A fitted model's guesses for known or invented materials (not first-principles results):

With ML-DFT-r2SCAN, we obtain for Au<sub>5</sub>NiY<sub>6</sub> (space group #69) an estimated energy gap of 0.0 eV.